Estimates, from a fitted model

Columns: ML-estimated volume per atom [Å³]; ML-estimated formation enthalpy [eV atom⁻¹]; ML-estimated thermal expansion coefficient α [10⁻⁶/K]
Au1 Br3 Ni1 | 25.3 -0.46 24
B1 K1 O11 P2 Zn4 | 12.53 -2.34 11
O1 Sr3 Zn1 | 27.9 -1.25 19
As1 Ca1 F1 K2 O4 | 15.81 -2.50 20
B<sub>6</sub>P<sub>0.98</sub>Ga<sub>0.02</sub> | 8.75 -0.37 5.5
Cr3 Cs6 F25 Ni5 | 16.17 -2.76 20
H2 Rb6 Sb3 | 36.9 -0.45 32
Ba1 O12 P2 Te2 | 13.51 -2.07 9